Properties predicted by machine learning (not first-principles results).

Crystal; Symmetry; Case; Theory; Remark; (-1/0) acceptor level above the valence band [eV]
SrPdTeO6; P312; Pd vacancy; ML-r2SCAN with HSE06 band edges; further charges may be stable; 1.95
Cd2ZnSe2S; Cmc21; Cd vacancy; ML-HSE06; further charges may be stable; 0.79
Ba2SSe2Zn; Cmc21, no. 36; C dopant on a Se site; ML-DD-RSH-CAM; further charges may be stable; 2.36
Al2As3Ga2In2P3; P422, no. 89; antisite As on the Ga sublattice; ML-HSE06; further charges may be stable; 1.74
AlS5ScSr2; Cmc21, no. 36; Cr dopant on a Sc site; ML-DD-RSH-CAM; further charges may be stable; 1.85
CuKRb4Sb2; R-3m, no. 166; vacancy on the Sb sublattice; ML-r2SCAN+rVV10 with HSE06 band edges; further charges may be stable; 1.74
LiMnNaSe2; P3m1, no. 156; P dopant on a Se site; ML-r2SCAN with HSE06 band edges; further charges may be stable; 1.02
Ba2O7Si2Zn; C2/c, no. 15; K dopant on a Ba site; ML-r2SCAN with HSE06 band edges; further charges may be stable; 1.35
HfSiO4; I41/amd; Al on Si's site; ML-PBE0; further charges may be stable; 1.12
V2O5 (vanadia); Pmmn, no. 59; Si dopant on a vanadium site; ML-HSE06; further charges may be stable; 2.03
Al7LaMg4O16; I-4m2, no. 119; Li dopant on a Mg site; ML-r2SCAN with HSE06 band edges; further charges may be stable; 1.45
CuMgP; Pnma, no. 62; O dopant on a P site; ML-HSE06; further charges may be stable; 0.40
AsCa3CsSi; P-421m, no. 113; K dopant on a Cs site; ML-HSE06; further charges may be stable; 1.57
WSe2; P1; W on Se's site; ML-HSE06; further charges may be stable; 1.01
Ca3N8O6P6; P-3, no. 147; C dopant on a N site; ML-HSE06; further charges may be stable; 1.36
YOF; R-3m; Ca on Y's site; ML-HSE06; further charges may be stable; 0.80
Mg3WO6; R-3; Li on Mg's site; ML-HSE06; further charges may be stable; 1.12
Y2Te2S; R-3m; Sb on Te's site; ML-HSE06; further charges may be stable; 0.52
Cd3SeTe2; Cc, no. 9; Li dopant on a Cd site; ML-r2SCAN+rVV10 with HSE06 band edges; further charges may be stable; 0.03
MgSO4·H2O; C2/c, no. 15; C dopant on an O site; ML-r2SCAN with HSE06 band edges; further charges may be stable; 3.77
Ca2TiO4; Pnma; Co on Ti's site; ML-HSE06; further charges may be stable; 2.40
Mg3Se2Te; Cc, no. 9; vacancy on the Se sublattice; ML-HSE06; further charges may be stable; 3.19
BaCrO6Se; P21/c, no. 14; N dopant on an O site; ML-r2SCAN with HSE06 band edges; further charges may be stable; 2.32
As4Ba3Si; Pnma, no. 62; Ge dopant on a Si site; ML-r2SCAN with HSE06 band edges; further charges may be stable; 1.27
AgTcO4 (silver pertechnetate); I41/amd, no. 141; antisite O on the Ag sublattice; ML-HSE06; further charges may be stable; 1.38
MoSeS (molybdenum sulfoselenide); R3m, no. 160; N dopant on a Se site; ML-DD-RSH-CAM; further charges may be stable; 0.13
Ba7CaO88Ta32; P312, no. 149; Sc dopant on a Ca site; ML-HSE06; further charges may be stable; 5.08
BaHfF6; Cmme; Te on F's site; ML-r2SCAN with HSE06 band edges; further charges may be stable; 5.17
InSbO4 (indium antimonate); P21/c, no. 14; Si dopant on a Sb site; ML-r2SCAN with HSE06 band edges; further charges may be stable; 1.31
Cu2HfS3; C2/m, no. 12; Mg dopant on a Cu site; ML-r2SCAN with HSE06 band edges; further charges may be stable; 1.75
AlBN2O2SrZn; Fdd2, no. 43; vacancy on the B sublattice; ML-r2SCAN with HSE06 band edges; further charges may be stable; 2.43
YSb3S6; Pmn21; Y on S's site; ML-r2SCAN+rVV10 with HSE06 band edges; further charges may be stable; 1.27